Approximate values from a learned model (not first-principles results):

When RbCuSb in F-43m is calculated with ML-r²SCAN, the Drude plasma frequency calculated with r2SCAN is 4.48 eV.
We ran ML-r²SCAN on Ta<sub>9</sub>Al<sub>3</sub>V<sub>2</sub>Mo<sub>3</sub>W in P2/m and found that its free-carrier plasma frequency is 2.66 eV.